These calculated values have been blurred a little, so none is exact.

The approximate PBE0 prediction for the ε(0/+1) − Ev of a F–F defect pair (F_{O}–F_{i}) in monoclinic ZrO2 (remark: F_O–F_i can rearrange into a lower defect) is about 1.49 eV.
For a vacancy on the O sublattice (V_{O}) in rutile SnO2, the ε(0/+1) − Ev expected from approximate HSE06 hybrid DFT is 2.28 eV.
The approximate HSE06 hybrid DFT ε(+2/+3) − Ev for a C–vacancy defect pair (C_{Al}–V_{Al}) in sapphire (Al2O3) is about 0.1 eV.
Evaluating the ε(+1/+2) − Ev for Ga on In's site next to a vacancy of In in bixbyite In2O3 (Ia-3) (remark: Ga_In–v_In(+2) can rearrange into a lower defect; the host may rearrange around Ga_In–v_In(+2); the host may rearrange around Ga_In–v_In(+1)) with approximate PBE0 gives about 1.30 eV.
Question: For P on Si's site next to Si on Hf's site in HfSiO4 (I41/amd), what is the ε(−1/0) − Ev in approximate r2SCAN meta-GGA? Answer: about 4.56 eV.
For Sn on Ga's site next to a vacancy of In in InGaZnO4 (P2/m, an ordered alloy) (remark: Sn_Ga–v_In(+2) can rearrange into a lower defect; the host may rearrange around Sn_Ga–v_In(+2); a lower state of Sn_Ga–v_In(+2) may be missing; the host may rearrange around Sn_Ga–v_In(+1); Sn_Ga–v_In can rearrange into a lower defect), the ε(+1/+2) − Ev expected from approximate HSE06 hybrid DFT is 0.45 eV.
With the approximate PBE0 functional, the ε(−1/0) − Ev for Al on Si's site next to B on Si's site in β-Si3N4 (P63/m) works out to about 1.71 eV.
The short answer is that the approximate PBE0 ε(−1/+2) − Ev for a vacancy–vacancy defect pair (V_{O}–V_{Sc}) in cubic Sc2O3 (remark: the host may rearrange around v_O–v_Sc(+2)) is 1.43 eV.
Density functional theory with approximate HSE06 hybrid DFT puts the ε(+1/+2) − Ev for a P–P defect pair (P_{Ge}–P_{Si}) in zinc-blende SiGe (long-range-ordered alloy) (remark: P_Ge–P_Si(+2) can rearrange into a lower defect; P_Ge–P_Si can rearrange into a lower defect) at about 0.41 eV.
Turning to a C–P defect pair (C_{S}–P_{S}) in 2H-MoS2 (remark: C_S–P_S(-2) has its parts in two layers; C_S–P_S(-3) has its parts in two layers; at or just beyond a band edge in HSE06), the approximate HSE06 hybrid DFT ε(−3/−2) − Ev amounts to about 1.41 eV.
Note that the approximate HSE06 hybrid DFT ε(−1/0) − Ev for an Al–Mg defect pair (Al_{Si}–Mg_{Si}) in beta-Si3N4 is 0.10 eV.
[approximate HSE06 hybrid DFT] The ε(0/+1) − Ev for a W-for-Zr substitution (W_{Zr}) in monoclinic ZrO2 is about 3.5 eV.
Entry for Ca on La's site next to a vacancy of O in rhombohedral LaAlO3 (R-3c): approximate r2SCAN meta-GGA ε(0/+1) − Ev = about 3.3 eV.
This section concerns an O–P defect pair (O_{C}–P_{Si}) in β-SiC, whose ε(+1/+2) − Ev in approximate HSE06 hybrid DFT is 0.49 eV.
For the ε(−1/+1) − Ev of Cu at an interstitial site (Cu_{i}) in monoclinic HfO2 (P21/c), approximate PBE0 yields about 5.4 eV.
Density functional theory with approximate PBE0 puts the ε(0/+1) − Ev for a N–Y defect pair (N_{O}–Y_{Ge}) in hexagonal GeO2 (remark: N_O–Y_Ge can rearrange into a lower defect; the host may rearrange around N_O–Y_Ge(+1)) at about 3.5 eV.
Note on N on O's site next to a vacancy of O in α-quartz SiO2 (P3221) (remark: N_O–v_O(+1) has rearranged away from the named sites; N_O–v_O(0) has rearranged away from the named sites): ε(0/+1) − Ev with approximate r2SCAN meta-GGA is about 3.14 eV.
For a P–Ta defect pair (P_{Se}–Ta_{W}) in 2H-WSe2 (P63/mmc), we find the approximate r2SCAN meta-GGA ε(−2/−1) − Ev to be about 0.2 eV.
